## SmScGa4Pd2 (space group Cmmm)
ML-r2SCAN meta-GGA results
Young's modulus: 128 GPa

## Ac4CuO7 (space group Cmcm)
ML-r2SCAN meta-GGA results
Young's modulus: 138 GPa

## Rb3BP2 (space group C2/c)
ML-r²SCAN+rVV10 results
Young's modulus: 22.4 GPa

## CaYAl2 (space group Pmma)
ML-r2SCAN meta-GGA results
Young's modulus: 86 GPa